Q: What does ML-r2SCAN+rVV10 give for amorphous Sn44Nb44Zn12 oxide (remark: a learned potential made the glass)?
A: The E-modulus is 98 GPa.

Task: estimate the ML-r2SCAN+rVV10 result for SrO–GeO$_2$–Nb$_2$O$_5$ glass (64.9 mol% SrO, 30.4 mol% GeO$_2$, 4.7 mol% Nb$_2$O$_5$) (remark: a learned potential made the glass).
Answer: E-modulus 59 GPa

Q: What does ML-r2SCAN+rVV10 give for HfO$_2$–ZrO$_2$–La$_2$O$_3$ glass (62.5 mol% HfO$_2$, 33.3 mol% ZrO$_2$, 4.2 mol% La$_2$O$_3$) (remark: a learned potential made the glass)?
A: The E-modulus is 138 GPa.

Q: What does ML-r2SCAN+rVV10 give for GeO$_2$–Ga$_2$O$_3$–MgO glass (72.1 mol% GeO$_2$, 16.3 mol% Ga$_2$O$_3$, 11.6 mol% MgO) (remark: a learned potential made the glass)?
A: The E-modulus is 73 GPa.

Q: What does ML-r2SCAN+rVV10 give for SiO$_2$–Al$_2$O$_3$–TiO$_2$ glass (71.2 mol% SiO$_2$, 13 mol% Al$_2$O$_3$, 15.8 mol% TiO$_2$) (remark: a learned potential made the glass)?
A: The E-modulus is 74 GPa.

Task: estimate the ML-DFT-r2SCAN result for Fe$_{63}$Ta$_{30}$Ni$_7$ glass (at.%) (remark: a learned potential made the glass; the modulus is about 15% above a fully relaxed glass's).
Answer: E-modulus 151 GPa

Task: estimate the ML-r2SCAN+rVV10 result for B0.71Ga0.29O0.422N0.719 glass (remark: a learned potential made the glass).
Answer: E-modulus 111 GPa

Q: What does ML-r2SCAN+rVV10 give for Na$_2$O–Ga$_2$O$_3$–SiO$_2$ glass (58.9 mol% Na$_2$O, 28 mol% Ga$_2$O$_3$, 13.1 mol% SiO$_2$) (remark: a learned potential made the glass)?
A: The E-modulus is 53 GPa.